ML estimates for possibly hypothetical materials.

Ta8Cr3Ga4As4Ru9 (I-42d) | ML-r2SCAN | r2SCAN high-frequency relative permittivity 22.7
monoclinic Sr9Y2Zr2SnO17 (P21/c) | ML-r2SCAN | r2SCAN high-frequency relative permittivity 4.04
ScFeB4 (Pbam) | ML-PBEsol | electron-phonon resistivity at 300 K 38.3 μΩ·cm
cubic Pd6Mg23Sb (Fm-3m), single Pd ↔ Mg site swap, charge: 0 | ML-r2SCAN | total energy change on exchanging the positions of two nearby atoms 0.98 eV
InSb0.25As0.75/Al0.125Ga0.875As0.125Sb0.875 interface on a (001) In0.0625Ga0.9375As substrate | ML-HSE06 with spin–orbit coupling (remark: this method failed a lab check) | band offset CBM(Al0.125Ga0.875As0.125Sb0.875) − CBM(InAs0.75Sb0.25) 0.74 eV
P63/mmc MnAs(10-10) on P3221 SiO2(10-10) | ML-r2SCAN+rVV10 with HSE06 band edges (remark: this method failed a lab check) | Ec − EF at the interface 3.51 eV
orthorhombic GaBO3 (Pna21), Ti_{O} | ML-r2SCAN with HSE06 band edges (remark: further charges may be stable) | ε(+/0) − Ev 4.23 eV
tetragonal KCuAsO4 (I-4), Cu diffusion via vacancies, ion charge: 2, path: the easiest | ML-HSE06 on a learned potential's paths | migration energy ΔEm 1.25 eV
non-crystalline Si0.84Zr0.12B0.04O1.98 | ML-r2SCAN (remark: a learned potential made the glass) | zero-frequency dielectric constant 4.65
tetragonal BaCo2B2(001) surface (I4/mmm) | ML-r2SCAN | work function Φ 1.87 eV
amorphous In0.6Si0.4Se1.46N0.16 on 3C-SiC | ML-r2SCAN with hybrid band edges (remark: a learned potential made the glass; this method failed a lab check) | conduction-band offset ΔEc (barrier for electrons) 1.09 eV
cubic LuPdS(100) surface (F-43m) | ML-r2SCAN+rVV10 | work function Φ 3.89 eV
Ca4Sc3Ag8Ge6Au2C4 (R-3m) | ML-r2SCAN | compression modulus 91 GPa
TaRu–Ge(001) interface | ML-r2SCAN with HSE06 band edges (remark: this method failed a lab check) | Ec − EF at the interface 0.59 eV
Tl in Rh at 600 K | ML-r2SCAN | Gibbs free energy of grain boundary segregation -0.81 eV
tetragonal LiO(SO4) (P4/nmm) | ML-HSE06 | formation energy -1.06 eV per atom
LiCaAgSiS4 (I-4), (100) surface | ML-r2SCAN | ionisation energy 6.01 eV
amorphous Al0.5Si0.5O1.07N0.46 on GaN | ML-r2SCAN with hybrid band edges (remark: a learned potential made the glass; this method failed a lab check) | conduction-band offset ΔEc (barrier for electrons) 2.92 eV
tetragonal WPd8 (I4/mmm) | ML-r2SCAN | shear modulus G 73 GPa
tetragonal RbBaNpS4 (I4mm) | ML-r2SCAN+rVV10 | average electron effective mass 4.6 m₀
non-crystalline Si0.86Zn0.09W0.05O1.96 | ML-r2SCAN+rVV10 (remark: a learned potential made the glass) | E 61 GPa
Pd3Pt on amorphous SiO2 | ML-r2SCAN (remark: a learned potential made the glass; this method failed a lab check) | effective workfunction Φ_eff 4.81 eV
tetragonal BeGeP2 (I-42d) | ML-r2SCANh (remark: without LO-TO splitting) | highest phonon wavenumber at q = 0 (without LO–TO splitting) 601 cm^-1
rhombohedral Sr2AsBr (R-3m) | ML-r2SCAN | r2SCAN high-frequency relative permittivity 5.06